Within ML-HSE06+SOC, a HgxMg1−xTe (x = 0.5625)/CdTe heterostructure (substrate: MgSe0.3125Te0.6875(001)) (remark: this method failed a lab check) is found to have a conduction band offset E_c(CdTe) − E_c(Hg0.5625Mg0.4375Te) of 0.30 eV.

an AlP1−xSbx (x = 0.5625)/GaAs1−xSbx (x = 0.9375) heterostructure (substrate: In0.5625Al0.4375As(001)) was studied in ML-HSE06+SOC (remark: this method failed a lab check), where its conduction band offset E_c(GaAs0.0625Sb0.9375) − E_c(AlP0.4375Sb0.5625) equals 0.19 eV.

AlAs0.4375P0.5625/GaAs0.5P0.5 on GaAs(001) was studied in ML-HSE06+SOC (remark: this method failed a lab check), where its conduction band offset E_c(GaAs0.5P0.5) − E_c(AlAs0.4375P0.5625) equals 0.43 eV.

a MgO/MgxZn1−xO (x = 0.3125) heterostructure (substrate: AlN(0001)) was studied in ML-HSE06+SOC (remark: this method failed a lab check), where its conduction band offset E_c(Mg0.3125Zn0.6875O) − E_c(MgO) equals -1.02 eV.

Within ML-HSE06+SOC, an In0.0625Al0.625Ga0.3125Sb/AlxGa1−xSb (x = 0.6875) heterostructure (substrate: InAs(110)) (remark: this method failed a lab check) is found to have a conduction band offset E_c(Al0.6875Ga0.3125Sb) − E_c(In0.0625Al0.625Ga0.3125Sb) of 0.01 eV.

Within ML-HSE06+SOC, a Si1−xGex (x = 0.65625)/Si1−xGex (x = 0.5625) heterostructure (substrate: GaAs(001)) (remark: this method failed a lab check) is found to have a conduction band offset E_c(Si0.4375Ge0.5625) − E_c(Si0.34375Ge0.65625) of -0.09 eV.

an AlxGa1−xAs (x = 0.625)/GaAs1−xSbx (x = 0.25) heterostructure (substrate: In0.25Al0.75P(110)) was studied in ML-HSE06+SOC (remark: this method failed a lab check), where its conduction band offset E_c(GaAs0.75Sb0.25) − E_c(Al0.625Ga0.375As) equals -0.07 eV.

Within ML-HSE06+SOC, an In0.125Al0.6875Ga0.1875P0.625Sb0.375/AlxGa1−xAs (x = 0.5) heterostructure (substrate: GaP(001)) (remark: this method failed a lab check) is found to have a conduction band offset E_c(Al0.5Ga0.5As) − E_c(In0.125Al0.6875Ga0.1875P0.625Sb0.375) of 0.36 eV.

Within ML-HSE06+SOC, In0.3125Al0.6875As0.4375Sb0.5625/Zn0.375Cd0.625Se on GaSb(110) (remark: this method failed a lab check) is found to have a conduction band offset E_c(Zn0.375Cd0.625Se) − E_c(In0.3125Al0.6875As0.4375Sb0.5625) of -0.89 eV.

a GaAs1−xSbx (x = 0.375)/HgxZn1−xTe (x = 0.25) heterostructure (substrate: InP(001)) was studied in ML-HSE06+SOC (remark: this method failed a lab check), where its conduction band offset E_c(Hg0.25Zn0.75Te) − E_c(GaAs0.625Sb0.375) equals 0.57 eV.

Within ML-HSE06+SOC, an In0.5625Ga0.4375As0.6875Sb0.3125/GaP1−xSbx (x = 0.625) heterostructure (substrate: In0.5625Ga0.4375As(001)) (remark: this method failed a lab check) is found to have a conduction band offset E_c(GaP0.375Sb0.625) − E_c(In0.5625Ga0.4375As0.6875Sb0.3125) of 0.59 eV.

In0.0625Al0.3125Ga0.625N/Al0.8125Ga0.1875N on GaN(0001) was studied in ML-HSE06+SOC (remark: this method failed a lab check), where its conduction band offset E_c(Al0.8125Ga0.1875N) − E_c(In0.0625Al0.3125Ga0.625N) equals 0.86 eV.